None of the values below was calculated or measured; each is a machine-learned estimate of what the named method would yield. Some random noise has been added.

The ML-predicted r2SCAN data give the relaxed adhesion energy (work per area to split the interface, minimized over which surface keeps the impurity) for K(110) deposited over 1.0e15 atoms/cm² of B on Ta-ended TaN(0001) (tungsten carbide structure) (remark: not checked against measurements) as 1.4 J/m².
For an overlayer of Sn(100) on niobium monoxide-type NbO(110) with 7.3e14 F atoms per square centimetre at the buried interface (remark: not checked against measurements), the work of adhesion (energy per area to part the interface into relaxed surfaces, leaving the impurity where the energy is lower) expected from ML-predicted r2SCAN is about 0.06 J/m2.
At the ML-predicted r2SCAN level, the interfacial work of separation (both surfaces relaxed, impurity retained by the one that binds it more strongly) for the Cu(001)/rock salt-type VN(110) boundary decorated with 5.6 atoms of B per square nanometre (remark: not checked against measurements) is 2.1 J/m2.
The entry for RuAl(110) on ζ-Fe2N-type W2C(111) with N impurities at 6.8e14 cm⁻² between them (remark: not checked against measurements) records the ML-predicted r2SCAN relaxed adhesion energy (work per area to split the interface, minimized over which surface keeps the impurity) as 2.5 J/m2.
The ML-predicted r2SCAN result for the relaxed separation energy per unit area of the La(111)/Ti-ended aluminium diboride-type TiB2(0001) junction incorporating 1.1e15 H atoms per square centimetre (remark: not checked against measurements) is 1.42 J/m2.
For the Sb(0001)/MnP-type NiSi(011) stack with B at 11.1 atoms per nm² between the layers (remark: this method has passed no lab check, and failed one on pairs that react), the interfacial work of separation (both surfaces relaxed, impurity retained by the one that binds it more strongly) at the ML-predicted r2SCAN+rVV10 level of theory is 0.57 J/m2.
The relaxed separation work for Rh(001) on fluorite-type CaF2(111) with 8.9 atoms of Cl per square nanometre between them (remark: this method failed a lab check: a work of adhesion's change between two substrates), according to ML-predicted r2SCAN+rVV10, is about 0.5 J/m2.
For the W(110)/rock salt-type HfC(001) interface after the addition of an amount of H equivalent to 0.17 ML (remark: this method has passed no lab check, and failed one on pairs that react), the ML-predicted r2SCAN+rVV10 work of separation is 3.11 J/m2.
The work of separation after relaxation for Al-ended aluminium diboride-type AlB2(0001) covered first with S at a coverage of 3/4 ML and then with In(101) (remark: this method has passed no lab check, and failed one on pairs that react), according to ML-predicted r2SCAN+rVV10, is 0.35 J/m².
[ML-predicted r2SCAN+rVV10] The interfacial work of separation (both surfaces relaxed, impurity retained by the one that binds it more strongly) for the W(110)/rock salt-type ZrC(001) boundary decorated with 2.3 C atoms per square nanometre (remark: this method has passed no lab check, and failed one on pairs that react) is 3.8 J/m2.
